crystal, symmetry, system, theory, "directionally averaged lattice thermal conductivity κl at 300 K for a monoisotopic composition (Peierls–Boltzmann equation, r2SCAN) [W m-1 K-1]"
KBa2AlTe4, Pnma, temperature: 300, ML-r2SCAN+rVV10, 0.39